Machine-learning estimates, not calculations

1. LaPd3(100) (Pm-3m)/PtGe2(110) (Pnnm) interface: surrogate r2SCAN+rVV10 work of separation per unit area 3.2 J/m2
2. Fddd TiGe2(010) on I41/amd Sn(100): surrogate r2SCAN+rVV10 work of separation per unit area 1.3 J/m2